Estimates for ideal, clean interfaces

Crystal	Theory	Remark	Work of separation [J m⁻²]
TiAl (101) on top of MnP-structured PtSi (111)	estimated r2SCAN+rVV10	this method has passed no lab check, and failed one on pairs that react	3.2
HfTe2 (0001) [P-3m1]/ScPt (110) [Pm-3m] junction	estimated r2SCAN+rVV10	-	1.1
Cmcm LaRh(010) on P63/mmc MoTe2(0001)	estimated r2SCAN+rVV10	this method failed a lab check: work of separation	0.8
Ga (001) [Cmce]/Ni2Si (100) [Pnma] junction	estimated r2SCAN+rVV10	-	2.8